Machine-learning estimates, not calculations

The Si_Ga-Ta_Ga pair in zinc-blende GaP was studied in ML-HSE06, where its binding energy when E_F lies at mid-gap equals -0.06 eV.

Within estimated HSE06, the Ga_Ge-Ni_Ge pair in tetragonal GeO2 is found to have a binding energy (positive if they attract) (Ga_Ge(0) + Ni_Ge(+1) → Ga_Ge–Ni_Ge(+1)) of 0.51 eV.

Bi substituting for Si paired with a Co_i interstitial in diamond cubic Si (space group Fd-3m) was studied in ML-HSE06 (remark: shallow levels aren't counted), where its (+2/+1) level measured from the valence band maximum equals 0.71 eV.

Within estimated HSE06, Br at a N site next to C replacing a N atom in wurtzite AlN (remark: shallow levels aren't counted) is found to have a transition level above valence band (+1/-1) of 4.8 eV.

Within surrogate HSE06, the 0 state of Mo_i in Al2O3 (corundum) is found to have a diffusion barrier of 2.72 eV.

Pt_Ti–V_Ti pair in rock-salt TiC was studied in ML-r2SCAN, where its diffusion barrier equals 5.11 eV.

La on Hf's site next to a vacancy of Hf in monoclinic HfO2 (space group P21/c) was studied in surrogate HSE06, where its neutral binding energy equals 1.35 eV.

Within estimated HSE06, P substituting for O paired with a single Y atom replacing Zr at nearest-neighbour distance in zircon-type ZrSiO4 is found to have a defect-pair binding energy for P_O(+3) + Y_Zr(-1) → P_O–Y_Zr(+2) of 1.31 eV.